Estimated by a model fitted to DFT

With surrogate hybrid DFT (HSE06), we obtain for a nearest-neighbor Fe_{Al}–Cl_{O} pair in α-Al2O3 a binding energy (positive if they attract) (Cl_O(+1) + Fe_Al(-1) → Cl_O–Fe_Al(0)) of 1.04 eV.
With estimated hybrid DFT (HSE06), we obtain for diffusion of the Lu_{Ge}-v_{Ge} complex in rutile GeO2 (P42/mnm, no. 136) (charge state -5) a migration barrier of 2.83 eV.
Calculations on a nearest-neighbor Ti_{Ga}–Sn_{Ga} pair in indium gallium zinc oxide InGaZnO4 (P2/m, no. 10) (an ordered alloy) with ML-predicted hybrid DFT (HSE06) yield a binding energy (positive if they attract) (between neutral defects) of -0.29 eV.
With ML-hybrid DFT (HSE06), we obtain for a nearest-neighbor F_{Si}–C_{Si} pair in 4H-SiC (remark: shallow levels aren't counted) a transition level below conduction band (-1/-2) of 0.2 eV.
With ML-predicted hybrid DFT (HSE06), we obtain for La on Zr's site next to interstitial N in monoclinic ZrO2 (P21/c) a binding energy (positive if they attract) (La_Zr(-1) + N_i(-2) → La_Zr–N_i(-3)) of -0.06 eV.
Calculations on a nearest-neighbor H_{i}–S_{O} pair in HfSiO4 (I41/amd, no. 141) with estimated hybrid DFT (HSE06) yield a binding energy (positive if they attract) (S_O(0) + H_i(-1) → S_O–H_i(-1)) of 0.38 eV.
With surrogate hybrid DFT (HSE06), we obtain for a nearest-neighbor Ta_{Cd}–B_{Cd} pair in zinc blende CdTe (F-43m, no. 216) a binding energy (positive if they attract) (B_Cd(+1) + Ta_Cd(+1) → B_Cd–Ta_Cd(+2)) of -0.17 eV.
Calculations on F on O's site next to interstitial vanadium (V, which isn't a vacancy) in monoclinic HfO2 (P21/c) with ML-predicted hybrid DFT (HSE06) yield a binding energy (positive if they attract) (F_O(0) + vanadium_i(-2) → F_O–vanadium_i(-2)) of 0.96 eV.
Calculations on a nearest-neighbor Se_{Si}–Ag_{Si} pair in zinc blende SiGe (F-43m, no. 216) (an ordered alloy) with estimated hybrid DFT (HSE06) yield a binding energy (positive if they attract) (Ag_Si(-1) + Se_Si(+1) → Ag_Si–Se_Si(0)) of 0.96 eV.
Calculations on As migration by the interstitial mechanism in Ga2O3 (C2/m) (β-phase, charge +1) with ML-DFT (r2SCAN) yield a migration barrier of 0.42 eV.
With ML-predicted hybrid DFT (HSE06), we obtain for a nearest-neighbor S_{O}–Cu_{Si} pair in α-quartz SiO2 (P3221, no. 154) (remark: shallow levels aren't counted) a transition level below conduction band (+3/+2) of 7.22 eV.
Calculations on a nearest-neighbor Cr_{i}–Mn_{Ga} pair in wurtzite GaN (P63mc, no. 186) with estimated hybrid DFT (HSE06) (remark: shallow levels aren't counted) yield a transition level above valence band (+1/0) of 2.08 eV.
Calculations on Mg on In's site next to interstitial Fe in bixbyite In2O3 (Ia-3) with ML-hybrid DFT (HSE06) yield a binding energy (positive if they attract) (Fermi level at mid-gap) of 1.5 eV.
Calculations on O on C's site next to interstitial C in C (Fd-3m) with ML-estimated hybrid DFT (HSE06) yield a binding energy (positive if they attract) (O_C(0) + C_i(0) → O_C–C_i(0)) of 5.34 eV.
With estimated hybrid DFT (HSE06), we obtain for a nearest-neighbor N_{O}–Cu_{Y} pair in cubic Y2O3 a binding energy (positive if they attract) (Cu_Y(-1) + N_O(-1) → Cu_Y–N_O(-2)) of 0.7 eV.
With ML-hybrid DFT (HSE06), we obtain for a nearest-neighbor Zn_{Hf}–S_{O} pair in hafnium zirconium oxide HfZrO4 (Pc, no. 7) (an ordered alloy) (remark: shallow levels aren't counted) a transition level above valence band (+4/+2) of 1.64 eV.
Calculations on a nearest-neighbor K_{i}–v_{Ge} pair in alpha-Ge with ML-hybrid DFT (HSE06) (remark: shallow levels aren't counted) yield a transition level above valence band (0/-1) of 0.09 eV.
Calculations on Lu on Al's site next to Sr on Al's site in wurtzite AlN (P63mc) with ML-hybrid DFT (HSE06) yield a binding energy (positive if they attract) (between neutral defects) of 0.07 eV.
Calculations on a nearest-neighbor Be_{i}–B_{Mg} pair in periclase (MgO) with ML-hybrid DFT (HSE06) yield a binding energy (positive if they attract) (B_Mg(+1) + Be_i(0) → B_Mg–Be_i(+1)) of 3.53 eV.
With ML-hybrid DFT (HSE06), we obtain for a nearest-neighbor Ti_{Ga}–Ga_{As} pair in cubic GaAs a binding energy (positive if they attract) (Ga_As(-1) + Ti_Ga(+1) → Ga_As–Ti_Ga(0)) of 0.81 eV.
With estimated hybrid DFT (HSE06), we obtain for a nearest-neighbor Bi_{Si}–Ag_{Si} pair in diamond cubic Si (Fd-3m, no. 227) a binding energy (positive if they attract) (between neutral defects) of 1.16 eV.
With ML-estimated hybrid DFT (HSE06), we obtain for F on O's site next to Ta on Si's site in Si2N2O (Cmc21) a binding energy (positive if they attract) (F_O(-1) + Ta_Si(+1) → F_O–Ta_Si(0)) of 2.28 eV.
Calculations on a nearest-neighbor Cr_{i}–Zr_{In} pair in zinc blende InP with ML-estimated hybrid DFT (HSE06) (remark: shallow levels aren't counted) yield a transition level above valence band (+3/+2) of 0.07 eV.